## P2Pt2Au (No. 15)
ML-r2SCAN results
absorptive part ε_2 of the interband dielectric function averaged from 800 to 2500 nm: 28.6

## V4Mo2Al3C3 (C2/c)
ML-r2SCAN results
absorptive part ε_2 of the interband dielectric function averaged from 800 to 2500 nm: 30.9

## Ba5AgAu2 (No. 140)
ML-r2SCAN results
absorptive part ε_2 of the interband dielectric function averaged from 800 to 2500 nm: 35.8

## Ca3ZnIn2 (No. 221)
ML-r2SCAN results
absorptive part ε_2 of the interband dielectric function averaged from 800 to 2500 nm: 11.0

## Ti6NbIn6NiPt2 (No. 65)
ML-r2SCAN results
absorptive part ε_2 of the interband dielectric function averaged from 800 to 2500 nm: 42.3

## full-Heusler Rh2MnSi
ML-r2SCAN results
absorptive part ε_2 of the interband dielectric function averaged from 800 to 2500 nm: 15.5

## Rh4Zn3Al (No. 139)
ML-r2SCAN results
absorptive part ε_2 of the interband dielectric function averaged from 800 to 2500 nm: 13.7

## TiWCrFe (F-43m)
ML-r2SCAN results
absorptive part ε_2 of the interband dielectric function averaged from 800 to 2500 nm: 50.0